These calculated values have been blurred a little, so none is exact

With approximate HSE06, we obtain for Al substituting for Hf next to F substituting for O (AlHf–FO) in monoclinic HfO<sub>2</sub> (space group P2<sub>1</sub>/c) an E<sub>bind</sub> (Al<sub>Hf</sub>[0] + F<sub>O</sub>[+] ⇌ (Al<sub>Hf</sub>–F<sub>O</sub>)[+], positive = bound) of -0.04 eV.